Task: estimate the ML-hybrid DFT (HSE06) result for MnVZn2Cr3N5 (R-3m).
Answer: predicted electronic band gap 0.00 eV